Throughout this document, values are a machine-learned model's estimates of what the named functional would produce, not calculations or measurements. Some random noise has been added.

In this work, the binding energy (positive if they attract) (between neutral defects) for Na in an interstitial position neighboring Se on a lattice site (Na_{i}–Se_{Si}) in diamond cubic silicon at the surrogate HSE06 level is 0.7 eV.
The surrogate r2SCAN prediction for the segregation energy per atom (most stable interface position minus a position inside the semiconductor) of an interstitial S atom at the interface that Si(001) forms with V<sub>3</sub>Ge (remark: an idealized interface) is -0.36 eV.
Surrogate HSE06 | Cl on O's site next to P on N's site in Si2N2O (Cmc21) | binding energy (positive = bound) for neutral pair from neutral constituents | about 1.0 eV
[surrogate HSE06] The complex binding energy (neutral pair from neutral constituents, positive if bound) for a vacancy of As next to Cl on As's site in cubic BAs (F-43m) is 1.45 eV.
The surrogate r2SCAN interface segregation energy for an extra Co atom between lattice sites at the plane of contact between V<sub>3</sub>Pt and Si(111) (remark: an idealized interface) is about -2.0 eV.
In the surrogate r2SCAN description of the HfN/Si(001) heterointerface hosting Se occupying one Si site (remark: an idealized interface), the interfacial segregation energy is -1.08 eV.
Going by surrogate r2SCAN+rVV10, the work of separation for Pd(001) on CaO(001) (rock salt structure) with P impurities at 5.3e14 cm⁻² trapped beneath the film (remark: this method failed a lab check: a work of adhesion's change between two substrates) should be 0.9 J/m2.
The surrogate r2SCAN value of the segregation energy (minimum dopant energy over interface sites minus its energy within the semiconductor) for a substitutional S atom at the junction of Ca and Ge(001) (remark: an idealized interface) is -5.04 eV.
Applied to the Ag(001)/GeO<sub>2</sub>(100) (rutile structure) interface after the addition of C impurities at 9.2e14 cm⁻² (remark: this method failed a lab check: a work of adhesion's change between two substrates), surrogate r2SCAN+rVV10 gives the work of adhesion (energy per area to part the interface into relaxed surfaces, leaving the impurity where the energy is lower) as 0.45 J/m2.
For an interface holding N at a coverage of 0.67 ML between Al(111) and V-terminated VB<sub>2</sub>(0001) (aluminium diboride structure) (remark: this method has passed no lab check, and failed one on pairs that react), the film-substrate work of separation (including relaxation, with the impurity remaining on the surface where it is more stable) at the surrogate r2SCAN+rVV10 level of theory is 3.01 J/m2.
Q: What is the surrogate HSE06 pair binding energy (neutral defects, energy released on pairing) for Ag on Ti's site next to interstitial Hf in anatase TiO2 (I41/amd)? A: 6.83 eV.
Our surrogate r2SCAN+rVV10 estimate of the impurity-modified work of separation for Ni(111) on LaOBr(001) (matlockite structure) with a sheet density of 5.8e14 C atoms per cm² trapped beneath the film (remark: this method failed a lab check: a work of adhesion's change between two substrates) is 0.51 J/m2.
The surrogate HSE06 number for the pair binding energy (energy cost of separating the pair) for neutral defects of H on N's site next to interstitial Na in BN (F-43m) is 7.1 eV.
